* TiGeO4 (Cmmm), Sb on Ge's site: ML-HSE (remark: further charges may be stable) (0/+1) charge transition level above the VBM 2.88 eV
* Tl3Mg2USe6 (C2/m), Pb on Tl's site: ML-HSE (remark: further charges may be stable) (0/+1) charge transition level above the VBM 1.18 eV
* ordered Ba0.75Ca0.25O (Cmmm, No. 65), Ba self-interstitial: ML-r2SCAN with HSE06 band edges (remark: further charges may be stable) (0/+1) charge transition level above the VBM 3.34 eV
* KHfS2F (P21/m), La on S's site: ML-r2SCAN with HSE06 band edges (remark: further charges may be stable) (0/+1) charge transition level above the VBM 2.52 eV
* barium cadmium gallium oxide BaCdGa4O8 (P-31m, No. 162), O antisite on the Ba site: ML-r2SCAN with HSE06 band edges (remark: further charges may be stable) (0/+1) charge transition level above the VBM 0.93 eV
* distrontium germanide (Pnma, No. 62), Ge-site Sb: ML-r2SCAN with HSE06 band edges (remark: further charges may be stable) (0/+1) charge transition level above the VBM 0.76 eV
* HoRh3O6 (C2/m), interstitial H: ML-DD-RSH-CAM (remark: further charges may be stable; 4f levels left out) (0/+1) charge transition level above the VBM 2.35 eV
* rubidium lithium aluminum hydride Rb2LiAlH6 (R-3m, No. 166), H-site vacancy: ML-r2SCAN with HSE06 band edges (remark: further charges may be stable) (0/+1) charge transition level above the VBM 2.59 eV
* Cu3P4S3Br3 (Pnma, No. 62), H interstitial: ML-HSE (remark: further charges may be stable) (0/+1) charge transition level above the VBM 0.68 eV
* seleninyl fluoride (P21, No. 4), O self-interstitial: ML-HSE (remark: further charges may be stable) (0/+1) charge transition level above the VBM 1.47 eV
* strontium aluminum zirconium oxide SrAl2ZrO6 (C2/c, No. 15), Sr self-interstitial: ML-DD-RSH-CAM (remark: further charges may be stable) (0/+1) charge transition level above the VBM 7.04 eV
* barium tungstate (I41/a, No. 88), O-site I: ML-HSE (remark: further charges may be stable) (0/+1) charge transition level above the VBM 4.02 eV
* Mg3Zr2Ta8Ti6ZnO40 (P1, No. 1), Ti-site Nb: ML-DD-RSH-CAM (remark: further charges may be stable) (0/+1) charge transition level above the VBM 4.54 eV
* lutetium indium oxide Lu3InO6 (R-3, No. 148), In self-interstitial: ML-r2SCAN with HSE06 band edges (remark: further charges may be stable) (0/+1) charge transition level above the VBM 4.17 eV
* silver mercury aluminum telluride AgHg2AlTe4 (I-42m, No. 121), Hg-site La: ML-HSE (remark: further charges may be stable) (0/+1) charge transition level above the VBM 0.96 eV
* GaAlP2 (I-42d), P on Al's site: ML-HSE (remark: further charges may be stable) (0/+1) charge transition level above the VBM 1.50 eV
* C3H6KO7P (P212121, No. 19), O self-interstitial: ML-HSE (remark: further charges may be stable) (0/+1) charge transition level above the VBM 1.29 eV
* copper tungsten oxide Cu2WO4 (P-1, No. 2), Cu-site Mg: ML-HSE (remark: further charges may be stable) (0/+1) charge transition level above the VBM 1.62 eV
* actinium niobium oxide AcNbO4 (P2/c, No. 13), O self-interstitial: ML-HSE (remark: further charges may be stable) (0/+1) charge transition level above the VBM 0.86 eV
* BeGeP2 (I-42d), As on Ge's site: ML-r2SCAN with HSE06 band edges (remark: further charges may be stable) (0/+1) charge transition level above the VBM 1.32 eV
* Mn2PN3 (Cmc21, No. 36), N-site vacancy: ML-r2SCAN with HSE06 band edges (remark: further charges may be stable) (0/+1) charge transition level above the VBM 1.29 eV
* ordered Hg0.5Cd0.5Te (P3m1, No. 156), Cd-site Y: ML-r2SCAN+rVV10 with HSE06 band edges (remark: further charges may be stable) (0/+1) charge transition level above the VBM 0.59 eV
* indium gallium aluminum antimonide InGaAlSb3 (Imm2, No. 44), Al-site Zn: ML-HSE (remark: further charges may be stable) (0/+1) charge transition level above the VBM 0.01 eV
* zinc diphosphide (P43212, No. 96), P-site Ir: ML-HSE (remark: further charges may be stable) (0/+1) charge transition level above the VBM 0.51 eV
* lanthanum yttrium oxide (Pnma, No. 62), La-site Ta: ML-r2SCAN with HSE06 band edges (remark: further charges may be stable) (0/+1) charge transition level above the VBM 4.65 eV
* zirconium nickel tin (F-43m, No. 216), Sn-site Eu: ML-HSE (remark: further charges may be stable) (0/+1) charge transition level above the VBM 0.15 eV
* SrY2O4 (Pnma), interstitial Y: ML-r2SCAN with HSE06 band edges (remark: further charges may be stable) (0/+1) charge transition level above the VBM 4.84 eV
* BaB2Se6 (Cmce, No. 64), Se-site Cl: ML-HSE (remark: further charges may be stable) (0/+1) charge transition level above the VBM 0.99 eV
* ytterbium arsenate (I41/amd, No. 141), H interstitial: ML-HSE (remark: further charges may be stable) (0/+1) charge transition level above the VBM 3.54 eV
* ordered Ga0.75Al0.25P (I-42m, No. 121), Al-site Mn: ML-HSE (remark: further charges may be stable) (0/+1) charge transition level above the VBM 0.02 eV
* ZnSnSbAs (Cc, No. 9), Zn-site Li: ML-r2SCAN+rVV10 with HSE06 band edges (remark: further charges may be stable) (0/+1) charge transition level above the VBM 0.01 eV
* cesium tin selenide CsSnSe3 (P-1, No. 2), Se-site F: ML-HSE (remark: further charges may be stable) (0/+1) charge transition level above the VBM 1.39 eV